{"compound": "Sr6CeY2Mg4Sn27", "space_group": "No. 160", "method": "ML-r2SCAN", "width of hyperbolic range [eV]": 0.000}
{"compound": "La2PdCu4Cr3", "space_group": "P-4m2", "method": "ML-r2SCAN", "width of hyperbolic range [eV]": 0.000}
{"compound": "Sr2Pd3Al4Ga", "space_group": "No. 115", "method": "ML-r2SCAN", "width of hyperbolic range [eV]": 0.000}
{"compound": "Sr2Mg3Ga4NiPd6", "space_group": "Cmc21", "method": "ML-r2SCAN", "width of hyperbolic range [eV]": 0.000}
{"compound": "BiCrSe2", "space_group": "R-3m", "method": "ML-r2SCAN+rVV10", "width of hyperbolic range [eV]": 1.070}
{"compound": "Ra4Nb4O11", "space_group": "No. 123", "method": "ML-r2SCAN", "width of hyperbolic range [eV]": 0.172}
{"compound": "Ba3In2Sn9", "space_group": "No. 71", "method": "ML-r2SCAN", "width of hyperbolic range [eV]": 0.000}
{"compound": "VPd5Cu4", "space_group": "Pmma", "method": "ML-r2SCAN", "width of hyperbolic range [eV]": 0.000}
{"compound": "CrLa3S4", "space_group": "No. 65", "method": "ML-r2SCAN", "width of hyperbolic range [eV]": 0.000}
{"compound": "Mg3Ag4Zr", "space_group": "No. 139", "method": "ML-r2SCAN", "width of hyperbolic range [eV]": 0.000}
{"compound": "Ti2BRh", "space_group": "No. 99", "method": "ML-r2SCAN", "width of hyperbolic range [eV]": 0.000}
{"compound": "MgAlZn6Ag6P2", "space_group": "No. 123", "method": "ML-r2SCAN", "width of hyperbolic range [eV]": 0.000}
{"compound": "Y3Au2Zn", "space_group": "No. 123", "method": "ML-r2SCAN", "width of hyperbolic range [eV]": 0.000}
{"compound": "ZrAuSb2", "space_group": "P4/nmm", "method": "ML-r2SCAN", "width of hyperbolic range [eV]": 0.000}
{"compound": "Ni3Ga2", "space_group": "No. 166", "method": "ML-r2SCAN", "width of hyperbolic range [eV]": 0.000}
{"compound": "Sc7Ge3", "space_group": "No. 59", "method": "ML-r2SCAN", "width of hyperbolic range [eV]": 0.000}